Surrogate-model predictions

{"compound": "Fm-3m Co2MnSi(110) on P6/mmm LaZn5(0001)", "method": "ML-predicted r²SCAN+rVV10", "work of separation (WoS) [J/m²]": 3}
{"compound": "TiSi2(021) [Cmcm]/Ca2Ge(100) [Pnma] junction", "method": "ML-predicted r²SCAN+rVV10", "remark": "this method failed a lab check: work of separation", "work of separation (WoS) [J/m²]": 1.28}
{"compound": "Bi(01-12) [R-3m]/Co2FeAl(111) [Fm-3m] junction", "method": "ML-predicted r²SCAN+rVV10", "work of separation (WoS) [J/m²]": 2.65}
{"compound": "AgMg(110) on B-ended Mo2B(001) (CuAl2 structure)", "method": "ML-predicted r²SCAN+rVV10", "remark": "this method has passed no lab check, and failed one on pairs that react", "interfacial cleavage energy [J/m²]": 2.67}
{"compound": "ZrO2(111) [Fm-3m]/TbPO4(100) [I41/amd] junction", "method": "ML-predicted r²SCAN+rVV10", "work of separation (WoS) [J/m²]": 1.27}
{"compound": "Ta2B(211) [I4/mcm]/YbHg(100) [Pm-3m] junction", "method": "ML-predicted r²SCAN+rVV10", "work of separation (WoS) [J/m²]": 2.64}
{"compound": "GdSb(100) [Fm-3m]/LuPd(100) [Pm-3m] junction", "method": "ML-predicted r²SCAN+rVV10", "work of separation (WoS) [J/m²]": 2.05}
{"compound": "ThGe(100) [Fm-3m]/Mg(10-10) [P63/mmc] junction", "method": "ML-predicted r²SCAN+rVV10", "work of separation (WoS) [J/m²]": 1.45}
{"compound": "P63/mmc Co(0001) on Fm-3m Ag(111)", "method": "ML-predicted r²SCAN+rVV10", "work of separation (WoS) [J/m²]": 2.63}
{"compound": "Fm-3m Au(111) on Cmcm Pd3Te2(010)", "method": "ML-predicted r²SCAN+rVV10", "work of separation (WoS) [J/m²]": 1.81}
{"compound": "CdAs2(100) [I4122]/InSe(0001) [P63/mmc] junction", "method": "ML-predicted r²SCAN+rVV10", "work of separation (WoS) [J/m²]": 0.37}
{"compound": "YRh2(110) [Fd-3m]/ZrSi2(021) [Cmcm] junction", "method": "ML-predicted r²SCAN+rVV10", "work of separation (WoS) [J/m²]": 3.82}
{"compound": "PtGe2(010) [Pnnm]/NbIr(101) [P4/mmm] junction", "method": "ML-predicted r²SCAN+rVV10", "work of separation (WoS) [J/m²]": 3.09}
{"compound": "MnP-structured NiGe(011) covered by TiAl(101)", "method": "ML-predicted r²SCAN+rVV10", "remark": "this method has passed no lab check, and failed one on pairs that react", "interfacial cleavage energy [J/m²]": 2.61}
{"compound": "ZrGe(001) [Pnma]/PtTe(0001) [R-3m] junction", "method": "ML-predicted r²SCAN+rVV10", "work of separation (WoS) [J/m²]": 1.37}
{"compound": "P63/mmc Be(0001) on P21212 As2SO6(001)", "method": "ML-predicted r²SCAN+rVV10", "remark": "this method failed a lab check: work of separation", "work of separation (WoS) [J/m²]": 0.5}
{"compound": "MoO2(100) [P21/c]/RbErS2(10-14) [R-3m] junction", "method": "ML-predicted r²SCAN+rVV10", "remark": "this method failed a lab check: work of separation", "work of separation (WoS) [J/m²]": 0.88}
{"compound": "P-3m1 Ta2C(10-10) on P42/mnm GeO2(110)", "method": "ML-predicted r²SCAN+rVV10", "remark": "this method failed a lab check: work of separation", "work of separation (WoS) [J/m²]": 3.63}
{"compound": "VP(10-10) [P63/mmc]/BaZrO3(110) [Pm-3m] junction", "method": "ML-predicted r²SCAN+rVV10", "remark": "this method failed a lab check: work of separation", "work of separation (WoS) [J/m²]": 1.55}
{"compound": "BaO(100) [Fm-3m]/AlInN2(100) [Pmc21] [wurtzite (11-20)] junction", "method": "ML-predicted r²SCAN+rVV10", "work of separation (WoS) [J/m²]": 2.13}
{"compound": "Fd-3m SrPd2(100) on P4/nmm PrOI(001)", "method": "ML-predicted r²SCAN+rVV10", "remark": "this method failed a lab check: work of separation", "work of separation (WoS) [J/m²]": 0.63}
{"compound": "TiN(001) on Mo-ended MoB2(0001) (rhombohedral MoB2 structure)", "method": "ML-predicted r²SCAN+rVV10", "remark": "this method has passed no lab check, and failed one on pairs that react", "interfacial cleavage energy [J/m²]": 2.76}
{"compound": "VNi3(112) [I4/mmm]/HfB2(10-11) [P6/mmm] junction", "method": "ML-predicted r²SCAN+rVV10", "work of separation (WoS) [J/m²]": 4.84}
{"compound": "Fm-3m TiN(100) on Pm-3m YMg(110)", "method": "ML-predicted r²SCAN+rVV10", "work of separation (WoS) [J/m²]": 1.85}